Approximate values from a learned model (not calculations).

[ML-DFT-r2SCAN] Cu3MoO3 (I4/mmm): bulk elastic modulus = 135 GPa
[ML-r2SCAN+rVV10] (001) La2Zn surface (I4/mmm): work function = 3.11 eV
[ML-r2SCAN with HSE06 band edges] BaSi on H-terminated diamond(001) (remark: this method failed a lab check): Schottky barrier height for electrons = 2.94 eV
[ML-r2SCAN+rVV10] MgCd2S3 (Imm2), temperature: 300: isotopically pure average lattice thermal conductivity at 300 K (r2SCAN, BTE) = 8.5 W/mK
[ML-r2SCAN+rVV10] GaAl2BN4 (P42/mmc), (104) surface: IP = 5.24 eV
[ML-DFT-HSE06] NiSe (Pbca): estimated bandgap energy = 0.05 eV
[ML-r2SCAN+rVV10] P63/mmc Ti3SiC2(0001) on P42/nmc HfO2(100) (remark: this method failed a lab check): work of separation = 2.39 J m⁻²
[ML-HSE06 with spin–orbit coupling] In0.3125Al0.5Ga0.1875As0.1875P0.8125/In0.125Ga0.875P0.875Sb0.125 heterostructure, coherently strained to (110)-oriented GaAs0.1875P0.8125 (remark: this method failed a lab check): valence band discontinuity ΔE_v (positive if higher in In0.3125Al0.5Ga0.1875As0.1875P0.8125) = -0.46 eV
[ML-DFT-r2SCAN] Hf2GeSi (Amm2), Si and Hf on each other's sites, charge: 0: E_f (close antisite pair) = 5.01 eV
[ML-r2SCAN+U] BiPO4 (Cmcm): conduction-band effective mass = 0.75 mₑ
[an ML model of a learned potential] non-crystalline 89.5SiO2–6.6Sc2O3–3.9Y2O3 (mol%): volumetric mass density = 2.50 g/cm3
[ML-r2SCAN with HSE06's shift] non-crystalline 56SiO2–44SrO (mol%) (remark: a learned potential made the glass; this method failed a lab check): estimated Tauc gap energy E_T = 6.03 eV